Formula, Space group, Case, Method, Remark, E_vac − E_VBM [eV]
monoclinic BaGeSe4Sr, No. 8, (111) face, ML-r2SCAN+rVV10, -, 5.08
tetragonal HgMgS4Zn2, No. 121, (102) face, ML-r2SCAN+rVV10, -, 6.32
monoclinic O15Pb16Se, No. 8, (20-1) face, ML-r2SCAN+rVV10, -, 4.61
orthorhombic Bi2CdCs2Sr, No. 26, (010) face, ML-DFT (r2SCAN), -, 1.86
trigonal Fe6La4O24Pt2Ti3, No. 156, (11-20) face, ML-r2SCAN+U, -, 5.39
orthorhombic AsNbO5, No. 19, (001) face, ML-DFT (r2SCAN), -, 8.82
cubic O7Pa2Ra2, No. 227, (110) face, ML-DFT (r2SCAN), -, 3.55
monoclinic GeMgO5Si, No. 15, (100) face, ML-DFT (r2SCAN), -, 7.40
K6CdO4, R32, (10-14) surface, ML-DFT (r2SCAN), -, 2.05
tetragonal BeLiPS4, No. 82, (100) face, ML-DFT (r2SCAN), -, 6.55
tetragonal CoMg7Mo16O32, No. 121, (102) face, ML-r2SCAN+U, -, 4.21
monoclinic CoLiO7P2, No. 4, (10-1) face, ML-r2SCAN+U, -, 7.82
monoclinic BiPSe3, No. 14, (102) face, ML-r2SCAN+D4, -, 5.57
monoclinic Nd6O7Se2, No. 10, (001) face, ML-DFT (r2SCAN), 4f levels left out, 5.66
triclinic AlGdInO6Y, No. 2, (1-12) face, ML-DFT (r2SCAN), -, 6.19
rhombohedral Na3PO4·3H2O, No. 146, (0001) face, ML-r2SCAN+rVV10, -, 5.54
rhombohedral HgSTeZn, No. 160, (11-20) face, ML-r2SCAN+rVV10, -, 5.37
orthorhombic BaNb2O4, No. 69, (011) face, ML-r2SCAN+rVV10, -, 2.93
Ba2Hf3Cu6Ni6Te17, C2, (210) surface, ML-r2SCAN+rVV10, -, 4.64
RbBeF3, Pnma, (001) surface, ML-r2SCAN+rVV10, -, 8.15
Ra2Nb2O7, Cmc21, (100) surface, ML-r2SCAN+rVV10, -, 4.98
cubic GeNaSe3Y3, No. 214, (100) face, ML-DFT (r2SCAN), -, 4.02
monoclinic STe, No. 12, (001) face, ML-r2SCAN+rVV10, -, 5.11
monoclinic O4SrY2, No. 12, (001) face, ML-r2SCAN+U, -, 5.49